Estimates for ideal, clean interfaces

| compound | method | remark | work of separation [J/m²] |
|---|---|---|---|
| film of TiSb2 (110) on Si2CN4 (100) | surrogate r²SCAN+rVV10 | this method failed a lab check: work of separation | 1 |
| film of V3B4 (001) on SrBi2O4 (100) | surrogate r²SCAN+rVV10 | this method failed a lab check: work of separation | 1.5 |
| film of TaB (010) on monoclinic MoO2 (100) | surrogate r²SCAN+rVV10 | - | 3.4 |
| film of InGaP2 (100) [zincblende (110)] on Ba2MgWO6 (110) | surrogate r²SCAN+rVV10 | - | 0.7 |
| film of In (101) on Pd2Si (11-21) | surrogate r²SCAN+rVV10 | - | 1.8 |
| film of YPt3 (100) on ZnSb2O6 (100) | surrogate r²SCAN+rVV10 | this method failed a lab check: work of separation | 2.6 |
| BeO (11−20) (wurtzite type) covered by Al3Sc (111) | surrogate r²SCAN+rVV10 | this method failed a lab check: a work of adhesion's change between two substrates | 0.6 |
| Im-3m Ta(100) on R-3m CuGaO2(01-12) | surrogate r²SCAN+rVV10 | this method failed a lab check: work of separation | 2.4 |
| film of B13C2 (0001) on SrPd5 (0001) | surrogate r²SCAN+rVV10 | - | 4.5 |
| film of LaOBr (001) on AlAs (110) | surrogate r²SCAN+rVV10 | - | 0.2 |
| film of Zr5Al3C (10-10) on YZn (110) | surrogate r²SCAN+rVV10 | - | 2.6 |
| film of hexagonal La (0001) on RuAs2 (101) | surrogate r²SCAN+rVV10 | this method failed a lab check: work of separation | 3.1 |